NiWSb (space group Pnma, no. 62) was studied in ML-DFT-r2SCAN, where its reflectance (650 nm) equals 52.6 %.
PbTiSe₄ (space group C2/m, no. 12) was studied in ML-r²SCAN+rVV10, where its resistivity times mean free path equals 49.9 ×10⁻¹⁶ Ω m².